Calculated results with some random noise added

approximate HSE06 gives the first-neighbour pair formed by one Si atom in place of a host Hf atom and Si substituting for Hf in polar orthorhombic HfO2 a thermodynamic +1/0 level above the valence band of 1.25 eV.